# Predictions of a model fitted to DFT

Calculations on Pd₉Bi₂Hf₃O₂₆ (space group C2/m) with ML-HSE06 hybrid DFT yield a high-frequency dielectric constant ε∞ of 7.67.

Calculations on Zr3SeO5 (space group Pmn21) with ML-r2SCAN meta-GGA yield a high-frequency dielectric constant ε∞ of 6.10.

With ML-HSE06, on the structure from r2SCAN+U, we obtain for Ba₂MnO₆H₆ (space group P2₁/c) a high-frequency dielectric constant ε∞ of 2.93.

With ML-r2SCAN meta-GGA, we obtain for SnLi₂S₃ (space group Cmc2₁) an ion-clamped dielectric constant (r²SCAN) of 4.39.

Calculations on MoW₂S₆ (space group P6̄m2) with ML-HSE06 hybrid DFT yield a high-frequency dielectric constant ε∞ of 10.2.

Calculations on AgHg2BS4 (space group Pmn21) with ML-HSE06 hybrid DFT yield a high-frequency dielectric constant ε∞ of 6.98.

Calculations on CaMgTe₂O₆ (space group P2₁/c) with ML-r2SCAN meta-GGA yield a high-frequency dielectric constant ε∞ of 3.89.

With ML-r2SCAN meta-GGA, we obtain for silicon nitride (space group P31c) a high-frequency dielectric constant ε∞ of 4.02.

With ML-HSE06 hybrid DFT, we obtain for CdMgS₂ (space group Cm) a high-frequency dielectric constant ε∞ of 4.40.

Calculations on lanthanum oxysulfide (space group Pnma) with ML-HSE06 hybrid DFT yield a high-frequency dielectric constant ε∞ of 4.68.

Calculations on Y₂GeO₇C (space group P1̄) with ML-r2SCAN meta-GGA yield an ion-clamped dielectric constant (r²SCAN) of 3.46.

With ML-HSE06 hybrid DFT, we obtain for Ba₆SrHfB₆O₁₈ (space group R3̄) a high-frequency dielectric constant ε∞ of 3.04.

Calculations on Bi₄Rb₂O₁₁ (space group C2/m) with ML-HSE06 hybrid DFT yield a high-frequency dielectric constant ε∞ of 3.90.

Calculations on MnCdBi₂O₆ (space group C2/c) with ML-r2SCAN+U and HSE06 yield a high-frequency dielectric constant ε∞ of 6.25.

Calculations on praseodymium cuprate (space group P222) with ML-HSE06 hybrid DFT yield a high-frequency dielectric constant ε∞ of 4.50.

Calculations on Na3Sr3GaAs4 (space group P63mc) with ML-r2SCAN and r2SCAN+rVV10 yield a high-frequency dielectric constant ε∞ of 7.44.